The (112) surface of La3MnSe5 (space group I4/mcm) was studied in ML-r²SCAN, where its surface energy per unit area equals 0.55 J m-2. Within ML-r²SCAN+rVV10, GaLa (1 0 0) (space group C2/m) is found to have a surface energy per unit area of 0.82 J m-2.